Estimates, from a fitted model

# ML-estimated refractive index n; ML-estimated hardness [GPa]
(OH4)2PtCl6 (Fm-3m) is 1.73 0.9
ZnH8S0.99Se0.01O8 is 1.51 1.2
Sr2ZrP2N6 is 2.26 11
RbSiP2O7F is 1.53 5.6
SrMg(SiO3)2 is 1.67 7.6
Cr2TeS4 is 3.52 3.4
Pb2CH2O3 is 2.17 2.0
Rb3P1.3Bi0.7Br9 is 2.12 0.8
Dy(SeO3)F is 1.75 3.7
Sr3Nd3.9Eu0.1O9 is 2.01 6.5
TiV2O7 is 2.15 5.1
Cr3AlO6 is 2.22 23
BaH12I2O6 is 1.64 0.8
CaMnGeO4 is 1.80 5.8
SrC6O10 is 1.55 2.9
Na0.13Ca1.87Mg0.01Al0.01SiO4 is 1.68 7.0
Rb2Ca2Zn4Ge4O15 (Imm2) is 1.70 5.1
ZnH4Cl3N is 1.62 0.8
K3PBr6 is 1.82 0.64
NaLaGeO4 is 1.80 5.2
K2SeN4 is 1.78 1.1
Pb0.591Cd0.277Sr0.066Ba0.066F2 is 1.71 1.5
Sm2NCl3 (Pbcn) is 2.03 2.5
KInI4 is 1.96 0.55